Zr2RhB6 (Pbam) | ML-r²SCAN | E_form -0.77 eV per atom
LiSi2N3 (Cmc2_1, no. 36) | ML-r²SCAN | κ_L (avg., isotopically pure, 300 K, r2SCAN-BTE) 65 W/m·K
CoSi2(111)/1L-MoS2 junction | ML-r2SCAN+rVV10 with HSE06 band edges (remark: this method failed a lab check) | n-type Schottky barrier 0.98 eV
amorphous tin-antimony (57 at.% Sn and 43 at.% Sb) | ML-r2SCAN+rVV10 (remark: a learned potential made the glass) | mass density (ρ) 6.28 g/cm³
(XeF2)(IF5) (I4/m), (100) surface | ML-r2SCAN+rVV10 | IP 9.00 eV
Sr2NF (R-3m), at 300 K | ML-r²SCAN | lattice thermal conductivity without isotope scattering 3.15 W/m·K
Mg14GaSn (P4/mmm), (110) surface | ML-RPBE | C adsorption energy (RPBE) 3.06 eV
MgHfSe3 (Immm), (010) surface | an ML model of the study of adsorption in HSE06+D4 (starting from r2SCAN+rVV10's structures) | energy of adsorption of sulfur from D4-corrected HSE06 0.28 eV
Fm-3m Al(111) on Cccm SrGa2Te4(110), fit 2 | ML-r2SCAN+rVV10 with HSE06 band edges (remark: this method failed a lab check) | n-type Schottky barrier 0.06 eV
V3Ga2O8 (Cmce, no. 64) | ML-r2SCAN+rVV10 | bulk modulus K 191 GPa
amorphous In76Ga15Sn9 oxide | ML-r2SCAN+rVV10 (remark: a learned potential made the glass) | E_form -1.81 eV per atom
aluminium (Fm-3m, no. 225), single manganese impurity atom | ML-r²SCAN | solution energy E_sol (elemental solute reference) -0.61 eV